Machine-learning estimates, not calculations

Crystal  Symmetry  System  Functional  Remark  Result
4H-SiC  -  interstitial Si adjacent to vanadium on the C site  surrogate HSE  -  association energy (positive if bound) for vanadium_C^+1 + Si_i^+2 ⇌ (vanadium_C-Si_i)^+3 0.16 eV
GaN  -  Se on the N site adjacent to La on the Ga site (Se_N–La_Ga)  ML-estimated HSE  shallow levels aren't counted  (+1/+2) CTL above the VBM 0 eV
ZrO2  No. 137  Zn diffusing interstitially, tetragonal, charge state 0  ML-predicted r²SCAN  -  migration barrier 1.33 eV
argutite (GeO2)  -  Fe interstitial adjacent to Zr on the Ge site (Fe_i–Zr_Ge)  estimated HSE  -  association energy (positive if bound) for Zr_Ge^0 + Fe_i^+3 ⇌ (Zr_Ge-Fe_i)^+3 0.23 eV
AlAs  -  Mo diffusing interstitially, charge state +2  estimated HSE  -  migration barrier 1.46 eV
hexagonal La2O3  No. 164  Ti on the La site adjacent to C on the O site (Ti_La–C_O)  ML-predicted HSE  -  association energy (positive if bound) for C_O^-1 + Ti_La^+1 ⇌ (C_O-Ti_La)^0 1.07 eV
2H-WS2  -  P on the S site adjacent to F on the S site (P_S–F_S)  ML-estimated HSE  -  association energy (positive if bound) for F_S^+1 + P_S^-1 ⇌ (F_S-P_S)^0 0.62 eV
Ge  -  Sb diffusing interstitially, charge state +1  surrogate HSE  -  migration barrier 0.95 eV
bromellite (BeO)  -  Li on the Be site adjacent to C on the O site (Li_Be–C_O)  ML-predicted HSE  -  association energy (positive if bound) for neutral pair from neutral constituents 3.25 eV
Si  -  Sb diffusing interstitially, charge state -1  estimated HSE  -  migration barrier 0.86 eV
cubic ZnS  -  N interstitial adjacent to Mo on the Zn site (N_i–Mo_Zn)  ML-predicted HSE  shallow levels aren't counted  (0/+1) CTL above the VBM 1.61 eV
2H-MoS2  P63/mmc  Mn on Mo's site next to Se on S's site  surrogate HSE  -  association energy (positive if bound) for Mn_Mo^-1 + Se_S^0 ⇌ (Mn_Mo-Se_S)^-1 -0.01 eV
Sc2O3  No. 206  Fe diffusing interstitially, bixbyite, charge state +3  ML-HSE  -  migration barrier 1.64 eV
tetragonal TiSrO3  -  Fe on the Ti site adjacent to As on the Ti site (Fe_Ti–As_Ti)  ML-estimated HSE  shallow levels aren't counted  (-2/0) CTL below the CBM 0.39 eV
ferroelectric orthorhombic HfO2  -  Ni interstitial adjacent to the Mn interstitial (Ni_i–Mn_i)  estimated HSE  shallow levels aren't counted  (+2/+3) CTL above the VBM 2.55 eV
ZnO  -  Cu interstitial adjacent to F on the O site (Cu_i–F_O)  surrogate HSE  -  association energy (positive if bound) for F_O^+1 + Cu_i^+2 ⇌ (F_O-Cu_i)^+3 -1.08 eV